Machine-learning estimates for materials that may not exist (not simulated directly):

We ran ML-r2SCAN+U on a (110)-oriented surface of CoO6SbTa [Pbcn, No. 60] and found that its surface energy σ is 1.2 J m-2.
We ran ML-DFT-r2SCAN on Ga2PdPt5 [Pbam, No. 55] and found that its formation energy per atom is -0.5 eV per atom.
We ran ML-DFT-r2SCAN on a (12-30)-oriented surface of Ba4Nb2O9 [P63/m, No. 176] (from the bulk band edges) and found that its ionization energy is 4.7 eV.
We ran ML-DFT-r2SCAN on HfN6Re2W [P-1, No. 2] and found that its K0 is 261 GPa.
When a β-Al1.25In0.25Ga0.5O3/β-Al1.5Ga0.5O3 heterostructure grown on β-Al0.5Ga1.5O3(001) is calculated with an ML model of a dielectric-dependent hybrid+SOC (remark: this method failed a lab check), the conduction band offset of β-Al1.5Ga0.5O3 with respect to β-Al1.25In0.25Ga0.5O3 is 0.6 eV.
When AlCoMnTa [F-43m, No. 216] is calculated with ML-DFT-r2SCAN (remark: without LO-TO splitting), the top zone-centre optical mode is 354 cm⁻¹.
When 33.8Ta2O5·36.1ZrO2·16.5Nb2O5·13.5WO3 glass is calculated with ML-r2SCAN+rVV10 (remark: a learned potential made the glass), the mass per unit volume is 6.2 g/cm³.
When B4F16LiY [P-3m1, No. 164] is calculated with ML-r2SCAN and r2SCAN+rVV10, the static εr is 4.4.